# Properties predicted by machine learning

We ran ML-HSE06 + spin-orbit coupling on the AlAs/Al0.8125Ga0.1875As0.3125P0.6875 heterojunction grown on GaAs0.5P0.5(001) (remark: this method failed a lab check) and found that its hole barrier from the first layer into the second is 0.31 eV.

When the Ga0.75In0.25Sb/AlAs0.3125P0.1875Sb0.5 heterojunction grown on InAs(001) is calculated with ML-HSE06 + spin-orbit coupling (remark: this method failed a lab check), the hole barrier from the first layer into the second is 0.73 eV.

We ran ML-HSE06 + spin-orbit coupling on the Sn0.0625Ge0.9375/Ge0.375Si0.625 heterojunction grown on Ge(110) (remark: this method failed a lab check) and found that its hole barrier from the first layer into the second is 0.52 eV.

When the Ge0.15625Si0.84375/In0.3125Al0.6875As0.625P0.375 heterojunction grown on InP(001) is calculated with ML-HSE06 + spin-orbit coupling (remark: this method failed a lab check), the hole barrier from the first layer into the second is 0.51 eV.

When In0.0625Ga0.9375N/ZnO on In0.125Ga0.875N(0001) is calculated with ML-HSE06 + spin-orbit coupling (remark: this method failed a lab check), the hole barrier from the first layer into the second is -0.01 eV.

When GaAs0.1875Sb0.8125/In0.1875Al0.6875Ga0.125As on In0.5Al0.5As(001) is calculated with ML-HSE06 + spin-orbit coupling (remark: this method failed a lab check), the hole barrier from the first layer into the second is 1.02 eV.

When the GaSb/MgSe heterojunction grown on InAs(001) is calculated with ML-HSE06 + spin-orbit coupling (remark: this method failed a lab check), the hole barrier from the first layer into the second is 2.32 eV.

When the Ga0.375In0.625As/Al0.4375In0.5625As heterojunction grown on In0.9375Al0.0625As(110) is calculated with ML-HSE06 + spin-orbit coupling (remark: this method failed a lab check), the hole barrier from the first layer into the second is 0.21 eV.